# Machine-learning estimates for known or invented materials (not simulated directly)

With ML-r²SCAN+rVV10, we obtain for monolayer PbI2 on a Tl(0001) electrode a work of separation without relaxation of 0.3 J/m².